Learned estimates of DFT results for possibly hypothetical materials (not simulated directly):

1. BP(110) with a Ti5Si3 overlayer: ML-r2SCAN interfacial energy 1.17 J/m²
2. glassy Ag–Sb–Te (11 at.% Ag, 6 at.% Sb and 83 at.% Te): ML-r2SCAN+rVV10 (remark: a learned potential made the glass) mass density 6.22 g cm⁻³
3. HfRe2 [No. 227], rhenium vacancy migration, path: the easiest: ML-r2SCAN on a learned potential's paths migration energy 1.95 eV
4. h-BN monolayer contacted by TiC(100): ML-r2SCAN+rVV10 with HSE06 band edges (remark: this method failed a lab check) Schottky barrier to the conduction band 3.08 eV
5. Al3AsTe3 [C2221], (001) surface, from the bulk band edges: ML-HSE06 ionization potential (IP) 5.79 eV
6. HfS2 [No. 29], substitutional magnesium impurity at the hafnium site (Mg(Hf)): an ML model of the study of a defect (r2SCAN, against HSE06's band edges, with one trapped carrier's self-interaction removed) (remark: further charges may be stable) ΔHf of the defect at EF = E_VBM + Eg/2 in its most favorable growth limit 1.02 eV
7. β-Sc2O3/β-Al0.25Ga1.75O3 on β-AlIn0.5Ga0.5O3(001): an ML model of a dielectric-dependent hybrid + SOC (remark: this method failed a lab check) valence band lineup (β-Sc2O3 measured from β-Al0.25Ga1.75O3) -0.01 eV
8. Zr2Te [No. 129]: ML-r2SCAN+D3 B0 57 GPa
9. LiAlSe2 [No. 122], antisite selenium on the aluminum sublattice (Se(Al)): ML-HSE06 (remark: further charges may be stable) ε(0/1−) − Ev 1.83 eV
10. Ca9Bi2Te6 [P21/c]: ML-r2SCAN+rVV10 average electron effective mass 0.59 m_e
11. CaV2O6 [No. 12], substitutional chlorine impurity at the oxygen site (Cl(O)): ML-r2SCAN with HSE06 band edges (remark: further charges may be stable) ε(1+/0) − Ev 2.57 eV
12. AgScSe2 [No. 156], at 300 K: ML-r2SCAN+rVV10 κL (isotopically pure) 1.02 W/mK
13. K2CaGeTe4 [P213]: ML-HSE06 estimated electronic band gap 1.84 eV
14. Sr5Mg10Ta4V6O40 [No. 148]: ML-HSE06 estimated electronic band gap 4.76 eV
15. SrSn0.5Ti0.5O3/Ba0.5Pb0.5TiO3 on PrScO3(001): an ML model of a dielectric-dependent hybrid + SOC (remark: this method failed a lab check) valence band lineup (SrSn0.5Ti0.5O3 measured from Ba0.5Pb0.5TiO3) -1.11 eV
16. CsAsF6 [No. 148]: ML-r2SCAN ε_inf 1.97